Approximate values from a learned model for possibly hypothetical materials (not calculations)

Compound  Space group  System  Theory  Remark  Result
Ga4CoAg2Ir  Im-3m  -  ML-r2SCAN  -  bulk elastic modulus 133 GPa
NaSr2AlSe4  Pmn21  -  ML-r2SCAN  -  high-frequency dielectric constant ε∞ 4.41
TiPtGa2  Cmcm  (110) surface plane  ML-r2SCAN  -  work function 4.35 eV
Au(111) coating on VC(001)  -  -  ML-r2SCAN+rVV10  this method failed a lab check  reversible work per unit area to separate the interface into two free surfaces 1.66 J/m^2